# Machine-learning estimates for possibly hypothetical materials

| Crystal | Symmetry | Theory | Magnetic moment per atom [μB per atom] |
|---|---|---|---|
| Hf6GaCN2 | P3m1 | ML-r2SCAN | 0.000 |